These calculated values have been blurred a little, so none is exact.

Result for a magnesium-for-silicon substitution paired with a phosphorus-for-carbon substitution (Mg_{Si}–P_{C}) in 4H-SiC, approximate r²SCAN level, lowest energy found at a separation of 4.4 Å relative to the nearest-neighbor pair (charge state -1): 0.33 eV.
The value we adopt for the approximate r2SCAN+rVV10 with HSE06 band edges valence band offset ΔE_v (positive if lower in Mo0.75W0.25Se2) of 1L-W0.25Mo0.75Se2/1L-MoSSe (remark: this method failed a lab check: barrier for holes) is about -0.6 eV.
The approximate r²SCAN prediction for the dopant energy in bulk AlAs relative to bulk GaAs of C in place of As at the interface of AlAs on GaAs(001) (1.56×10¹⁴ per cm²) is about -0.38 eV.
Approximate r2SCAN+rVV10 interfacial work of separation for HfSiO4 (100) deposited on Ho2O2Se (0001): 0.35 J/m2.
The lowest energy found at a separation of 4.01 Å relative to the nearest-neighbor pair (charge state -1) obtained with approximate r²SCAN for aluminum on a lattice site paired with silicon on a lattice site (Al_{Ge}–Si_{Ge}) in Ge-I is -0.1 eV.
Our approximate HSE estimate of the trap level E_t − E_v (0/-2) for a niobium-for-hafnium substitution paired with a tin-for-hafnium substitution (Nb_{Hf}–Sn_{Hf}) in baddeleyite-type HfO2 is about 4.8 eV.
Result for a boron-for-aluminum substitution paired with a nitrogen vacancy (B_{Al}–V_{N}) in wurtzite AlN (P63mc) (remark: B_Al–v_N can rearrange into a lower defect), approximate r²SCAN level, trap level E_t − E_v (+1/0): about 4.34 eV.
Evaluating the trap level E_t − E_v (-2/-3) for Sr on Hf's site next to W on Hf's site in HfZrO4 (Pc, an ordered alloy) with approximate HSE gives about 4.90 eV.
The conduction band offset ΔE_c (positive if lower in SiH) obtained with approximate r2SCAN+rVV10 with HSE06 band edges for 1L-GeH/1L-SiH is -0.43 eV.
Here the p-type Schottky barrier height for Sc5Pb3 on GaN(0001) (remark: this method failed its lab check) is given by approximate r2SCAN with HSE06 band edges as about 2.6 eV.
Going by approximate HSE06+SOC, the valence band offset ΔE_v (positive if lower in In0.25Ga0.75As0.625P0.375) for the Ge–In0.25Ga0.75As0.625P0.375 heterointerface, strained to Ge (110) should be about 0.49 eV.
For MgGeP2 (110) contacted by Ag3Sn (100) (remark: this method failed a lab check: a barrier's change between two metals on one substrate), the n-type Schottky barrier height at the approximate r2SCAN+rVV10 with HSE06 band edges level of theory is 1.07 eV.
The entry for the Si0.5Ge0.5/Si(110) interface (remark: the alloy is an ordered stand-in) records the approximate r²SCAN conduction band offset ΔE_c (positive if lower in Si) as 0.01 eV.
With exchange and correlation described by approximate dielectric-dependent hybrid+SOC, the conduction band offset ΔE_c (positive if lower in β-Al0.5Ga1.5O3) for β-Al0.5Ga1.5O3/β-AlIn0.25Ga0.75O3 on β-Ga2O3(010) is about 0.4 eV.
The valence band offset ΔE_v (positive if lower in GaGeTe) for 1L-GaGeTe/1L-PtSeS (remark: this method failed a lab check: barrier for holes), according to approximate r2SCAN+rVV10 with HSE06 band edges, is about -0.8 eV.
Evaluating the migration barrier along [1 0 1] for migration of the titanium interstitial in monoclinic ZrO2 (P21/c, q=+4) with approximate HSE gives 2.26 eV.
Going by approximate HSE06+SOC, the conduction band offset ΔE_c (positive if lower in CdS) for the CdS–MgTe0.375S0.625 heterointerface, strained to InP (001) should be 1.5 eV.
This section concerns substitutional Cd on the Ga or In site at the In0.5Ga0.5As/InP(001) heterointerface (areal density 1.43 × 10¹⁴ cm⁻²), whose dopant energy in bulk In0.5Ga0.5As relative to bulk InP in approximate r²SCAN is -0.3 eV.
